Surrogate-model predictions

surrogate r²SCAN+rVV10 gives Pm-3m YPd3 (111) covered by Fm-3m Pd (111) a work of separation of 3.49 J m⁻².